ML estimates for materials that may not exist:

formula	symmetry	case	theory	remark	result
rhombohedral SrYMg$_2$Ag$_4$	R$\bar{3}$m	-	ML-DFT-r2SCAN	-	interband ε$_2$ at 1 eV 21.5
Cs2PtIr2Te6	P-1	-	ML-r2SCAN+rVV10	-	ΔH$_f$ (incl. SOC) -0.52 eV/atom
Sc(0001) on B-ended VB2(0001) (aluminium diboride structure)	-	-	ML-r2SCAN+rVV10	-	interface distance d$_{int}$ 1.70 angstrom
monoclinic Li$_7$Tl$_3$TcPb$_{14}$Br$_{42}$	C2/c	-	ML-r2SCAN+rVV10 shifted to the HSE06 gap	-	photovoltaic efficiency limit of a 0.5 μm film from direct optical transitions 4.5 %
Ti3Ta3Ge2Si	P-62m	-	ML-DFT-r2SCAN	-	interband ε$_2$ at 0.75 eV 37.9
triclinic Bi$_4$(P$_2$Se$_6$)$_3$	P$\bar{1}$	Br-on-Se substitution (BrSe), in the growth environment that most promotes this defect	ML-r2SCAN+rVV10 with HSE06 band edges	further charges may be stable	defect formation energy at the valence band maximum (q = +1) -0.23 eV
rhombohedral CaBi$_6$S$_4$	R$\bar{3}$m	-	ML-DFT-r2SCAN	-	hyperbolic window width 0.003 eV
trigonal KGaPdO$_4$	P31c	-	ML-r2SCAN shifted to the HSE06 gap	-	double refraction for 589 nm light 0.32